Surrogate-model predictions

CoSi2 [Fm-3m], Mo migration by the vacancy mechanism, fluorite-type, on Si's site, paired with a vacancy of Si; ML-estimated r²SCAN; migration barrier 2.02 eV
theta-Al2O3 [C2/m], Cl on O's site next to interstitial Na; ML-predicted HSE; binding energy (positive if they attract) (Fermi level at the conduction band's bottom) 0.92 eV
ferroelectric orthorhombic HfO2, pair made of hafnium-site copper and hafnium-site lutetium; surrogate HSE; binding energy (positive if they attract) (Cu_Hf(+1) + Lu_Hf(-1) → Cu_Hf–Lu_Hf(0)) 0.9 eV
4H-CSi [P63mc], pair made of carbon-site potassium and chlorine in an interstitial position; ML-estimated HSE; binding energy (positive if they attract) (between neutral defects) 3.6 eV
O2Ti [I41/amd], copper interstitial migration, anatase, charge state +3; surrogate r²SCAN; migration barrier 1.07 eV
alpha-SnO [P4/nmm], Na on Sn's site next to Si on Sn's site; ML-predicted HSE; binding energy (positive if they attract) (between neutral defects) 0.3 eV
MgO [Fm-3m], pair made of magnesium-site niobium and hydrogen in an interstitial position; surrogate HSE; binding energy (positive if they attract) (Nb_Mg(+1) + H_i(-1) → Nb_Mg–H_i(0)) 1.41 eV
HfO4Si [I41/amd], pair made of hafnium-site aluminum and oxygen-site fluorine; estimated HSE (remark: shallow levels aren't counted); transition level above valence band (+1/0) 0.25 eV
2H-MoS2, pair made of sulfur-site fluorine and manganese in an interstitial position; ML-HSE (remark: shallow levels aren't counted); transition level above valence band (+2/+1) 0.34 eV
O2Zr [P42/nmc], helium interstitial migration, tetragonal, charge state 0; estimated r²SCAN; migration barrier 1.26 eV
SZn [F-43m], scandium interstitial migration, zinc-blende, charge state +1; ML-estimated HSE; migration barrier 1.13 eV
alpha-quartz O2Si [P3221], pair made of copper in an interstitial position and fluorine in an interstitial position; ML-estimated HSE; binding energy (positive if they attract) (Cu_i(-1) + F_i(-1) → Cu_i–F_i(-2)) -0.33 eV
GaInO4Zn [P2/m], pair made of oxygen-site sulfur and a native oxygen interstitial, an ordered alloy; ML-predicted HSE (remark: shallow levels aren't counted); transition level above valence band (+4/+2) 0.61 eV
cubic diamond (C), pair made of substitutional germanium and substitutional tellurium; ML-estimated HSE; binding energy (positive if they attract) (Ge_C(0) + Te_C(0) → Ge_C–Te_C(0)) -1.13 eV
2H-Se2W, pair made of tungsten-site gallium and tungsten-site magnesium; surrogate HSE (remark: shallow levels aren't counted); transition level below conduction band (0/-1) 1.1 eV
beta-N4Si3, pair made of silicon-site lutetium and a silicon-on-nitrogen antisite defect; ML-predicted HSE; binding energy (positive if they attract) (Lu_Si(+1) + Si_N(+2) → Lu_Si–Si_N(+3)) 4.69 eV
Si [Fd-3m], Ti migration by the interstitial mechanism, diamond-cubic, charge +2; ML-predicted r²SCAN; migration barrier 1.56 eV
β-Ga2O3 [C2/m], Na on Ga's site next to interstitial Ni; ML-HSE (remark: shallow levels aren't counted); transition level above valence band (+1/0) 0.79 eV
Si2N2O [Cmc21], F on O's site next to La on Si's site; ML-estimated HSE (remark: shallow levels aren't counted); transition level below conduction band (+2/+1) 6.47 eV
ZnSe [F-43m], Re migration by the vacancy mechanism, zinc-blende, on Zn's site, paired with a vacancy of Zn, charge +3; ML-estimated HSE; migration barrier 2.14 eV
zinc-blende AsGa [F-43m], pair made of gallium-site indium and nitrogen in an interstitial position; ML-estimated HSE (remark: shallow levels aren't counted); transition level above valence band (+1/0) 0.29 eV
quartz-type GeO2, pair made of germanium-site aluminum and lithium in an interstitial position; ML-HSE; binding energy (positive if they attract) (Al_Ge(-1) + Li_i(+1) → Al_Ge–Li_i(0)) 1.03 eV
hexagonal La2O3 [P-3m1], pair made of lanthanum-site carbon and lanthanum-site silicon; estimated HSE (remark: shallow levels aren't counted); transition level above valence band (+4/+3) 0.5 eV
CuAu-type In0.5Ga0.5As, pair made of indium-site lanthanum and indium-site tantalum, an ordered alloy; ML-estimated HSE; binding energy (positive if they attract) (La_In(0) + Ta_In(+1) → La_In–Ta_In(+1)) 0.1 eV